Provenance: each value below was estimated by a machine-learned model emulating the named method, and none was calculated or measured. Some random noise has been added.

Method: ML-estimated r2SCAN; property: energy of segregation (dopant at the optimal interface site minus dopant in the semiconductor); structure: the Be_Si substitutional defect at the interface of SiGe(001) with an overlayer of LaSi2 (ThSi2 type) (remark: an idealized interface); value: -0.5 eV.
Our ML-estimated r2SCAN estimate of the bulk-to-interface transfer energy (dopant energy at the best interface site minus that in the semiconductor) for an extra Cr atom between lattice sites at the Ge(111) face beneath a layer of CoSi2 (remark: an idealized interface) is -3.0 eV.
The ML-estimated r2SCAN value of the segregation energy per atom (most stable interface position minus a position inside the semiconductor) for one S atom in an interstitial position placed at the amorphous In0.8Nb0.2O1.7-on-Si(001) interface (remark: an idealized interface; a learned potential made the glass) is -3.6 eV.
Next is an interface between Tl and Ge(111) containing the Zr_i defect (remark: an idealized interface), where ML-estimated r2SCAN puts the interface segregation energy (lowest-energy interface site minus semiconductor bulk site) at -2.14 eV.
For a substitutional Te atom at an interface site in the Ru2Si/Ge(110) stack (remark: an idealized interface), the interface segregation energy (referenced to the dopant inside the semiconductor, negative if the best interface site attracts it) at the ML-estimated r2SCAN level of theory is -2.82 eV.
For an extra W atom between lattice sites at the interface of RuZn3 on Si(001) (remark: an idealized interface), the ML-estimated r2SCAN segregation energy (negative when the best interface site is more stable than a site inside the semiconductor) is about -2.9 eV.
Our ML-estimated r2SCAN estimate of the segregation energy per atom (most stable interface position minus a position inside the semiconductor) for an interface between Mo and Si(111) containing the O_i defect (remark: an idealized interface) is -0.8 eV.
Modelling a substitutional N atom located at the Si(001)/amorphous Ho2Si2O7 boundary (remark: an idealized interface; a learned potential made the glass) with ML-estimated r2SCAN, one finds that the bulk-to-interface transfer energy (dopant energy at the best interface site minus that in the semiconductor) is -1.5 eV.
Note that the ML-estimated r2SCAN bulk-to-interface segregation energy for substitutional Be at the Si(111) face beneath a layer of ScNiSi (relaxed from COD 1523283) (remark: an idealized interface) is -1.5 eV.
In this work, the bulk-to-interface segregation energy for an extra Sc atom between lattice sites at the interface that Si(001) forms with amorphous B0.9Hf0.1O1.55 (remark: an idealized interface; a learned potential made the glass) at the ML-estimated r2SCAN level is -2.7 eV.
[ML-estimated r2SCAN] The best-site segregation energy (interface minus semiconductor interior) for the Pd interstitial at the boundary between Si(110) and a film of Ti3Ir (remark: an idealized interface) is -1.5 eV.
The interfacial segregation energy for the Zn_i defect where MoN (rock salt) meets Si(001) (remark: an idealized interface), according to ML-estimated r2SCAN, is -1.2 eV.
Based on ML-estimated r2SCAN, the bulk-to-interface segregation energy for N substituting for Si at the interface that Si(001) forms with YSb (remark: an idealized interface) is estimated at about -1.9 eV.
Within ML-estimated r2SCAN, the best-site segregation energy for an extra Cu atom between lattice sites placed at the Os (hcp)-on-Si(111) interface (remark: an idealized interface) comes to -1.18 eV.
For reference, the ML-estimated r2SCAN interfacial dopant segregation energy for Au at an interstitial site at the interface of Ti on Si(001) (remark: an idealized interface) is -2.57 eV.
Using ML-estimated r2SCAN, we find that the energy of segregation (dopant at the optimal interface site minus dopant in the semiconductor) for an extra Cr atom between lattice sites placed at the TaB2-on-Si(001) interface (remark: an idealized interface) is -2.1 eV.
For the interfacial segregation energy of Sn on the Si sublattice at an interface site in the Ti2Cu3/Si(001) stack (remark: an idealized interface), ML-estimated r2SCAN yields -0.6 eV.
The ML-estimated r2SCAN data give the best-site segregation energy for a single Sc interstitial placed at the LuSi-on-SiGe(001) interface (remark: an idealized interface) as -1.24 eV.
